Task: estimate the ML-r²SCAN result for monoclinic P7H7Br (P2_1).
Answer: r2SCAN gap without the coupling 2.73 eV

Task: estimate the ML-r²SCAN result for GdAgSb2 (P4/nmm).
Answer: width of hyperbolic range 0.370 eV

Q: What does ML-r2SCAN, of the electrons alone, at long wavelengths give for monoclinic GeS2 (Cm)?
A: The birefringence is 0.313.

Q: What does ML-GW (G0W0 from r2SCAN) give for tetragonal Ag2CdSiTe4 (I-42m)?
A: The estimated band gap with spin-orbit coupling is 0.98 eV.

Q: What does ML-r²SCAN give for orthorhombic Nb2Ni5Pa (Pbam)?
A: The plasmonic quality −ε1/ε2 at 633 nm is 0.00.

Q: What does ML-r²SCAN give for orthorhombic HfY5 (Cmmm)?
A: The sunlight absorbed by an opaque piece is 43.2 %.

Task: estimate the ML-r²SCAN result for orthorhombic PrCo2Zn (Pmma) (remark: 4f moments left out).
Answer: spin polarisation of current 50 %

Q: What does ML-r²SCAN give for triclinic CaPrFe2Ge4 (P1) (remark: 4f moments left out)?
A: The largest spin moment within a sphere is 2.41 μB.